Estimated by a model fitted to DFT

1. interface between Fe(110) and PdSi(111): ML-r²SCAN+rVV10 (remark: this method has passed no lab check, and failed one on pairs that react) separation work 3.7 J m⁻²
2. R-3m SrCN2(01-12) on Aea2 Si2CN4(100): ML-r²SCAN+rVV10 ideal work of separation (W_sep) 0.94 J m⁻²
3. MgCl₂(0001) [P-3m1]/HgCdO₂(100) [C2/m] junction: ML-r²SCAN+rVV10 ideal work of separation (W_sep) 0.31 J m⁻²
4. SrSn(111) [Cmcm]/BaTiF₆(11-20) [R-3m] junction: ML-r²SCAN+rVV10 (remark: this method failed a lab check: work of separation) ideal work of separation (W_sep) 0.56 J m⁻²
5. Pm-3n Nb3Sn(100) on I41/amd ThCl4(001): ML-r²SCAN+rVV10 (remark: this method failed a lab check: work of separation) ideal work of separation (W_sep) 0.98 J m⁻²
6. FeCo(110) [Pm-3m]/Ta(100) [Im-3m] junction: ML-r²SCAN+rVV10 ideal work of separation (W_sep) 4.28 J m⁻²
7. Cmmm Ta5B6(010) on Fm-3m NiSi2(111): ML-r²SCAN+rVV10 ideal work of separation (W_sep) 3.35 J m⁻²
8. W(100) [Im-3m]/LaNbO₄(110) [C2/c] junction: ML-r²SCAN+rVV10 (remark: this method failed a lab check: work of separation) ideal work of separation (W_sep) 1.75 J m⁻²
9. TaON(100) [P2₁/c]/ZnPtF₆(01-12) [R-3] junction: ML-r²SCAN+rVV10 ideal work of separation (W_sep) 1.41 J m⁻²
10. Tm(0001) [P6₃/mmc]/ScSb(100) [Fm-3m] junction: ML-r²SCAN+rVV10 ideal work of separation (W_sep) 2.09 J m⁻²
11. Y₂C(0001) [R-3m]/Sc₂S₃(001) [Fddd] junction: ML-r²SCAN+rVV10 (remark: this method failed a lab check: work of separation) ideal work of separation (W_sep) 1.61 J m⁻²
12. interface between Fe(110) and CaCO₃(10−14): ML-r²SCAN+rVV10 (remark: this method failed a lab check: a work of adhesion's change between two substrates) separation work 0.94 J m⁻²
13. Fd-3m LaRh2(100) on Pnma SrRuO3(100): ML-r²SCAN+rVV10 ideal work of separation (W_sep) 2.81 J m⁻²
14. Ta(110) [Im-3m]/NaYS₂(10-14) [R-3m] junction: ML-r²SCAN+rVV10 (remark: this method failed a lab check: work of separation) ideal work of separation (W_sep) 1.43 J m⁻²
15. interface between Ca(001) and Ta₂B(101): ML-r²SCAN+rVV10 (remark: this method has passed no lab check, and failed one on pairs that react) separation work 2.36 J m⁻²
16. TaMoN(001) [P4/nmm]/KAs(001) [P2₁2₁2₁] junction: ML-r²SCAN+rVV10 (remark: this method failed a lab check: work of separation) ideal work of separation (W_sep) 0.46 J m⁻²